Q: What does ML-r2SCAN give for amorphous ZrO₂ with a Ta₃Ca overlayer (remark: a learned potential made the glass)?
A: The unrelaxed interfacial separation energy per unit area is 2.96 J/m².